Task: estimate the ML-r2SCAN result for InNiMn2N (space group P4/mmm).
Answer: log-log slope of magnetic moment versus volume 0.8

Q: What does ML-r2SCAN give for BaBe5ZnIn3Co3 (space group R3m)?
A: The log-log slope of magnetic moment versus volume is 2.2.

Task: estimate the ML-r2SCAN result for Ga2Co4La3 (space group C2/m).
Answer: log-log slope of magnetic moment versus volume 1.2

Task: estimate the ML-r2SCAN result for RhCoAs (space group Pnma).
Answer: log-log slope of magnetic moment versus volume 3.0

Task: estimate the ML-r2SCAN result for Cr2Ag2SiS6 (space group C2/m).
Answer: log-log slope of magnetic moment versus volume 0.2

Task: estimate the ML-r2SCAN+U result for MnTi2NbO8 (space group Cmmm).
Answer: log-log slope of magnetic moment versus volume 0.3

Task: estimate the ML-r2SCAN result for Os2SrRaBa6O12 (space group R-3c).
Answer: log-log slope of magnetic moment versus volume 0.1

Q: What does ML-r2SCAN+U give for MnNaF6 (space group I4/mmm)?
A: The log-log slope of magnetic moment versus volume is 0.1.

Q: What does ML-r2SCAN give for PtRhNiZr (space group Pmmm)?
A: The log-log slope of magnetic moment versus volume is 1.5.

Task: estimate the ML-r2SCAN+rVV10 result for Ru2Ag7Ni7Ga15Ta (space group C2).
Answer: log-log slope of magnetic moment versus volume 3.7

Q: What does ML-r2SCAN give for Si3Ru3Rh8 (space group Cmm2)?
A: The log-log slope of magnetic moment versus volume is 7.0.

Task: estimate the ML-r2SCAN result for Co7Fe2 (space group P-31m).
Answer: log-log slope of magnetic moment versus volume 0.4

Q: What does ML-r2SCAN+U give for RbCrTe2O8 (space group P-3)?
A: The log-log slope of magnetic moment versus volume is 0.0.

Task: estimate the ML-r2SCAN result for CaMg2Zn11CuNi3 (space group Cmmm).
Answer: log-log slope of magnetic moment versus volume 3.5

Task: estimate the ML-r2SCAN result for InAuCe (space group P63mc).
Answer: log-log slope of magnetic moment versus volume 0.2

Task: estimate the ML-r2SCAN result for Cu2Nd2Ca4O9 (space group P-4n2) (remark: 4f moments left out).
Answer: log-log slope of magnetic moment versus volume 0.2